interface between LaZn and GaN (0001) by ML-r2SCAN with HSE06 band edges (remark: this method failed a lab check) -> electron barrier 0.67 eV
Hf2NbAlSnC [Imm2], (010) surface by ML-RPBE -> adsorption energy of C by RPBE 1.73 eV
In₂Sr₄S₅ [R3̄m] by ML-HSE -> electronic permittivity 5.53
glassy InGeTeS (atomic ratio In:Ge:Te:S = 51:20:16:13) by ML-r²SCAN (remark: a learned potential made the glass) -> static dielectric constant 28.8
amorphous Si₀.₉Lu₀.₁O₁.₉₅ on top of Ga₂AsP by ML-r2SCAN with hybrid band edges (remark: a learned potential made the glass; this method failed a lab check) -> electron barrier 3.25 eV
Rb₂BaH₂CO₄ [R3̄m] by ML-r2SCAN and r2SCAN+rVV10 -> static dielectric constant 8.5
Sr2GdNi2GaO7 [Ima2] by ML-r2SCAN+U -> formation energy -2.50 eV per atom
amorphous Ti0.6Sc0.4O1.8 on GaN by ML-r2SCAN with hybrid band edges (remark: a learned potential made the glass; this method failed a lab check) -> electron barrier 0.90 eV